Output of a DFT surrogate for possibly hypothetical materials (not first-principles results):

Calculations on Li2Nb24CO41 in C2/m with ML-r2SCAN+U yield a stiffness matrix element C66 of 77.8 GPa.

Calculations on GdFeBC in P4/nmm with ML-r2SCAN meta-GGA yield a stiffness matrix element C66 of 131.9 GPa.

With ML-r2SCAN meta-GGA, we obtain for Ti4Cr4Fe2CoIr4Pd in P4mm a stiffness matrix element C66 of 101.6 GPa.

Calculations on Mg6RhAu3 in P21/m with ML-r2SCAN meta-GGA yield a stiffness matrix element C66 of 44.2 GPa.

Calculations on CaBi5As8 in I-4 with ML-r2SCAN+rVV10 yield a stiffness matrix element C66 of 14.7 GPa.

With ML-r2SCAN meta-GGA, we obtain for Hf5Te2 in I4/mmm a stiffness matrix element C66 of 80.6 GPa.

Calculations on Li2MnSnS4 in I-4 with ML-r2SCAN meta-GGA yield a stiffness matrix element C66 of 22.7 GPa.

Calculations on Ca6Mg5Ge in Cmmm with ML-r2SCAN meta-GGA yield a stiffness matrix element C66 of 5.3 GPa.

With ML-r2SCAN meta-GGA, we obtain for MgRh2Mo in P4/mmm a stiffness matrix element C66 of 78.7 GPa.

Calculations on RuSnAs in P21/c with ML-r2SCAN meta-GGA yield a stiffness matrix element C66 of 82.7 GPa.

Calculations on Y3Zr2 in C2/c with ML-r2SCAN meta-GGA yield a stiffness matrix element C66 of 29.6 GPa.

Calculations on VWRh2 in P4/mmm with ML-r2SCAN meta-GGA yield a stiffness matrix element C66 of 133.5 GPa.

Calculations on IrZr6Sn in P-1 with ML-r2SCAN meta-GGA yield a stiffness matrix element C66 of 45.9 GPa.

With ML-r2SCAN meta-GGA, we obtain for NbCrFeIr in P21/m a stiffness matrix element C66 of 90.6 GPa.

With ML-r2SCAN meta-GGA, we obtain for Zr3InGa2Ge3 in Pnma a stiffness matrix element C66 of 85.0 GPa.

With ML-r2SCAN meta-GGA, we obtain for MnNbN in P4/nmm a stiffness matrix element C66 of 154.2 GPa.